Machine-learning estimates, not calculations

compound, functional, remark, work of separation [J/m²]
V₅Si₃(101)/SrPd₅(112̄1) stack, estimated r2SCAN+rVV10, -, 4.23
Mg₂Ge(110)/AlP(110) stack, estimated r2SCAN+rVV10, -, 1.05
cubic GeTe(111)/SrCuAs(101̄2) stack, estimated r2SCAN+rVV10, -, 0.87
Ti₂GaC(0001)/SrPd₅(0001) stack, estimated r2SCAN+rVV10, -, 5.34
Hf₅Te₄(110)/CaH₂(011) stack, estimated r2SCAN+rVV10, this method failed a lab check: work of separation, 0.94
Cu₂CdSnTe₄(001)/SiC(100) (F4̄3m) stack, estimated r2SCAN+rVV10, -, 2.57
YSi(001)/HfB₂(112̄0) stack, estimated r2SCAN+rVV10, -, 2.64
Sn(101)/CuInO₂(011̄2) stack, estimated r2SCAN+rVV10, this method failed a lab check: work of separation, 1.02
ErSb(100)/SrPd₂(100) stack, estimated r2SCAN+rVV10, -, 1.75
Ti₂AlC(0001)/BeO(101̄0) stack, estimated r2SCAN+rVV10, this method failed a lab check: work of separation, 1.8
MoSe₂(0001)/TiS₂(0001) stack, estimated r2SCAN+rVV10, -, 0.38
W₂C(101)/ThN(111) stack, estimated r2SCAN+rVV10, -, 3.93
C2/m CoGe(110) on Fm-3m YN(100), estimated r2SCAN+rVV10, this method failed a lab check: work of separation, 1.6
Ti₄O₅(001)/Pd₃S(110) stack, estimated r2SCAN+rVV10, -, 2.34
ZrPtGe(001)/CaHCl(001) stack, estimated r2SCAN+rVV10, this method failed a lab check: work of separation, 0.49
YB₁₂(110)/WC(101̄0) stack, estimated r2SCAN+rVV10, -, 4.31
MgAg(110)/Ta₄AlC₃(0001) stack, estimated r2SCAN+rVV10, -, 3.11
I-42d CaGeN2(110) on R-3c NdAlO3(10-14), estimated r2SCAN+rVV10, -, 1.48
NbAs(103)/BaMg₂P₂(0001) stack, estimated r2SCAN+rVV10, this method failed a lab check: work of separation, 1.07
ZrSe₂(0001)/LaNbO₄(110) stack, estimated r2SCAN+rVV10, -, 0.46
LiGa(111)/Bi₄Se₃(0001) stack, estimated r2SCAN+rVV10, -, 0.96
hexagonal NbN(101̄2)/Y₂C₃(100) stack, estimated r2SCAN+rVV10, -, 3.63
Fddd TiSi2(010) on P42/mnm MoO2(100), estimated r2SCAN+rVV10, -, 2.57
Rb₂P₃(111)/BaZrO₃(100) stack, estimated r2SCAN+rVV10, -, 0.66
Mo₂N(001)/Sr₂Ru₃O₁₀(100) stack, estimated r2SCAN+rVV10, -, 2.49
cubic CdS(111)A/rhombohedral Ga₂O₃(0001) stack, estimated r2SCAN+rVV10, -, 0.56
Al(001) on Ti-ended Ti5Si3(10−11) (Mn5Si3 structure), estimated r2SCAN+rVV10, "this method has passed no lab check, and failed one on pairs that react", 3.05
Fm-3m CdO(100) on P-4m2 Si3Ge(110) [diamond structure (100)], estimated r2SCAN+rVV10, -, 2.25
Ti₆O(101̄0)/SrSn(010) stack, estimated r2SCAN+rVV10, -, 1.92
hexagonal La(0001)/HfN(100) stack, estimated r2SCAN+rVV10, -, 2.1
MgAu(110)/W₂C(010) stack, estimated r2SCAN+rVV10, -, 2.98
HfB₂(101̄1)/PaAs₂(001) stack, estimated r2SCAN+rVV10, -, 2.24